- EuSi2 on a diamond(111) substrate: ML-r2SCAN with HSE06 band edges (remark: this method failed a lab check) n-type Schottky barrier height 4.02 eV
- kesterite Ag2ZnGeSe4: ML-r2SCANh (remark: without LO-TO splitting) ω_max(Γ) 267 cm-1
- glassy Hf0.62Ga0.38O1.81: ML-r2SCAN with HSE06's shift (remark: a learned potential made the glass; this method failed a lab check) estimated optical band gap E_g from the Tauc plot 5.12 eV
- amorphous Hf46Co38Zr16 oxide: ML-r2SCAN with HSE06's shift (remark: a learned potential made the glass; this method failed a lab check) estimated optical band gap E_g from the Tauc plot 4.26 eV
- cubic CoGa intermetallic [P213, No. 198], (110) slab: ML-r²SCAN surface energy per unit area 1.61 J m⁻²
- cubic germanium nitride [Fd-3m, No. 227], Sb_N defect: ML-HSE (remark: further charges may be stable) (0/1-) defect level above the top of the valence band 3.07 eV
- hexagonal Cs6FeP4 (cesium iron phosphide) [P63mc, No. 186]: ML-HSE estimated VBM–CBM gap 0.61 eV
- ErBi on BeTe(001): ML-r2SCAN with HSE06 band edges (remark: this method failed a lab check; 4f levels left out) n-type Schottky barrier height 1.53 eV
- TaNi2 on a ZnO(10-10) substrate: ML-r²SCAN areal energy density of the interface 0.79 J m⁻²
- crystalline GaMoN2/ZrO2: ML-r²SCAN (remark: a learned potential made the glass; this method failed a lab check) effective work function (EWF) 3.86 eV
- orthorhombic Ba4CaSn4Pt5 intermetallic [Cmm2, No. 35]: ML-r²SCAN bare plasma frequency ω_pl 2.38 eV
- Rb2CuHgO5 [Cmmm]: ML-r2SCAN+U average electron effective mass 3.2 m_e
- cubic RuAl(110)/hexagonal Li3P(10-10) stack: ML-r2SCAN+rVV10 (remark: this method failed a lab check) ideal work of separation 1.52 J m⁻²
- glassy SiTaZrOxNy (Si:Ta:Zr = 49:32:19, O:N = 67:33): ML-r2SCAN with HSE06's shift (remark: a learned potential made the glass; this method failed a lab check) estimated optical band gap E_g from the Tauc plot 3.67 eV
- cubic BaF2(110) with a monoclinic LuNbO4(110) overlayer: ML-r2SCAN+rVV10 with HSE06 band edges hole barrier from the film into the substrate 2.85 eV
- cubic Ta2VIr intermetallic [Fm-3m, No. 225], (110) slab: an ML model of the study of adsorption in HSE06 (starting from r2SCAN's structures) adsorption energy E_ads of O at the HSE06 level -2.64 eV